Estimated by a model fitted to DFT

ML-HSE06 predicts that Cl occupying one O site paired with an interstitial Li atom at nearest-neighbour distance in alpha-Al2O3 (R-3c) (remark: shallow levels aren't counted) has a ε(+2/0) − E_V of 6.92 eV. ML-HSE06 gives a single Zr atom replacing Al in the first coordination shell of Zn on the Al sublattice in wurtzite AlN (remark: shallow levels aren't counted) a 0/-1 ionization level above the VBM of 5.08 eV.